Surrogate-model predictions

YAg (100) [Pm-3m] with a Sr (0001) [P6_3/mmc] overlayer / ML-r2SCAN+rVV10 / work of separation 1.68 J/m²
film of Ni (001) on Ca-terminated CaSnO3 (010) (orthorhombic perovskite type) / ML-r2SCAN+rVV10 (remark: this method failed a lab check: a work of adhesion's change between two substrates) / work of separation 1.37 J/m²
Ag (110) [Fm-3m] with an YH2 (110) [Fm-3m] overlayer / ML-r2SCAN+rVV10 / work of separation 1.62 J/m²
Co2B (101) [I4/mcm] with a RhSi (100) [P2_13] overlayer / ML-r2SCAN+rVV10 / work of separation 3.68 J/m²
HoS (100) [Fm-3m] with a CrB (010) [Cmcm] overlayer / ML-r2SCAN+rVV10 / work of separation 2.51 J/m²
Pt2B (0001) [P6_3/mmc] with a Ti2AlC (0001) [P6_3/mmc] overlayer / ML-r2SCAN+rVV10 / work of separation 6.14 J/m²
MoSi2 (001) [I4/mmm] with a Ti3SiC2 (10-12) [P6_3/mmc] overlayer / ML-r2SCAN+rVV10 / work of separation 3.54 J/m²
Nb3Ge (100) [Pm-3n] with a NbGe2 (10-11) [P6_222] overlayer / ML-r2SCAN+rVV10 / work of separation 3.85 J/m²
F-43m InAs(111)A on P-3m1 CaZn2As2(0001) / ML-r2SCAN+rVV10 / work of separation 0.7 J/m²
Fm-3m Ni(111) on Fm-3m Al(100) / ML-r2SCAN+rVV10 / work of separation 4.07 J/m²
MgF2 (110) [P4_2/mnm] with a SrTiO3 (110) [Pm-3m] overlayer / ML-r2SCAN+rVV10 / work of separation 0.85 J/m²
film of Nb (110) on B-terminated ScB2 (11−21) (aluminium diboride type) / ML-r2SCAN+rVV10 (remark: this method has passed no lab check, and failed one on pairs that react) / work of separation 4.94 J/m²
YB4 (001) [P4/mbm] with a W2C (111) [Pbcn] overlayer / ML-r2SCAN+rVV10 / work of separation 4.71 J/m²
GaN (110) [F-43m] with a Si (110) [Fd-3m] overlayer / ML-r2SCAN+rVV10 / work of separation 2.68 J/m²
Pnma ZrPtGe(001) on P21/c HfO2(10-1) / ML-r2SCAN+rVV10 (remark: this method failed a lab check: work of separation) / work of separation 1.59 J/m²
Pm-3n Nb3Au(110) on Pca21 ZrO2(100) / ML-r2SCAN+rVV10 (remark: this method failed a lab check: work of separation) / work of separation 2.58 J/m²
Au (100) [Fm-3m] with an YRh2 (100) [Fd-3m] overlayer / ML-r2SCAN+rVV10 / work of separation 3.59 J/m²
AgCd2GaS4 (100) [Pmn2_1] with a GdVO4 (100) [I4_1/amd] overlayer / ML-r2SCAN+rVV10 / work of separation 0.67 J/m²
CaSnO3 (10-14) [R-3] with a Cs2PtC2 (10-10) [P-3m1] overlayer / ML-r2SCAN+rVV10 / work of separation 0.35 J/m²
Pm-3m NiAl(110) on P6/mmm SrPd5(10-10) / ML-r2SCAN+rVV10 / work of separation 3.56 J/m²
film of La (001) on Si3N4 (0001) (β-silicon nitride structure) / ML-r2SCAN+rVV10 (remark: this method failed its lab check) / work of separation 2.62 J/m²
film of Rh (111) on Ga-terminated Ti2GaC (0001) (211 MAX type) / ML-r2SCAN+rVV10 (remark: this method has passed no lab check, and failed one on pairs that react) / work of separation 4.48 J/m²
AgInS2 (110) [I-42d] with a Nb2B3 (010) [Cmcm] overlayer / ML-r2SCAN+rVV10 (remark: this method failed a lab check: work of separation) / work of separation 2.47 J/m²
PtSi (100) [Pnma] with a CoPt (100) [P4/mmm] overlayer / ML-r2SCAN+rVV10 / work of separation 3.92 J/m²
film of Sn (100) on Ta2O5 (110) (B-type pentoxide type) / ML-r2SCAN+rVV10 (remark: this method failed a lab check: a work of adhesion's change between two substrates) / work of separation 0.6 J/m²
AlN (10-10) [P6_3mc] with a Ni3C (01-12) [R-3c] overlayer / ML-r2SCAN+rVV10 (remark: this method failed a lab check: work of separation) / work of separation 2.6 J/m²
Ba2TiSi2O8 (110) [P4bm] with a Ti3AlC2 (0001) [P6_3/mmc] overlayer / ML-r2SCAN+rVV10 (remark: this method failed a lab check: work of separation) / work of separation 2.35 J/m²
MoO2 (100) [P4_2/mnm] with a PdSi (101) [Pnma] overlayer / ML-r2SCAN+rVV10 / work of separation 1.13 J/m²
Cs2O (0001) [R-3m] with a Cu3Au (111) [Pm-3m] overlayer / ML-r2SCAN+rVV10 (remark: this method failed a lab check: work of separation) / work of separation 0.63 J/m²
PtSn2 (110) [Fm-3m] with a NbAu2 (10-10) [P6/mmm] overlayer / ML-r2SCAN+rVV10 / work of separation 2.85 J/m²
InTaO4 (010) [P2/c] with a SrCaGe (001) [Pnma] overlayer / ML-r2SCAN+rVV10 / work of separation 1.62 J/m²
GaSe (0001) [P-6m2] with an OsAl2 (001) [I4/mmm] overlayer / ML-r2SCAN+rVV10 / work of separation 0.65 J/m²